Neural-network predictions for real and hypothetical materials (not calculations):

FrNbCd3Pb6Cl24 [P42/m] | ML-r2SCAN+rVV10 shifted to the HSE06 gap | predicted onset above band gap: 0.302 eV
Si8H17N3O4 [P21] | ML-r2SCAN+rVV10 shifted to the HSE06 gap | predicted onset above band gap: 0.198 eV
NaMnB2W3O8 [Pmmn] | ML-r2SCAN+U shifted to the HSE06 gap | predicted onset above band gap: 0.225 eV
Fr2NpNbHgBr11 [R-3] | ML-r2SCAN+rVV10 shifted to the HSE06 gap | predicted onset above band gap: 0.086 eV
Cu2MgTiO4 [Pmn21] | ML-r2SCAN shifted to the HSE06 gap | predicted onset above band gap: 0.184 eV
Rb3LaI6 [P42/m] | ML-r2SCAN+rVV10 shifted to the HSE06 gap | predicted onset above band gap: 0.089 eV
Ra3Sn2Cl10 [Pm] | ML-r2SCAN shifted to the HSE06 gap+SOC | predicted onset above band gap: 0.093 eV
DySbO4 [I41/a] | ML-r2SCAN shifted to the HSE06 gap (remark: 4f levels left out) | predicted onset above band gap: 0.055 eV
LiGeIrF6 [P3] | ML-r2SCAN+rVV10 shifted to the HSE06 gap | predicted onset above band gap: 0.111 eV
Rb7EuFe6S2(PS4)8 [P-1] | ML-r2SCAN+U shifted to the HSE06 gap | predicted onset above band gap: 0.040 eV
CdAc2TcO6 [P21/c] | ML-r2SCAN shifted to the HSE06 gap | predicted onset above band gap: 0.260 eV
AgCr(SO4)2 [P-3] | ML-r2SCAN+U shifted to the HSE06 gap | predicted onset above band gap: 0.079 eV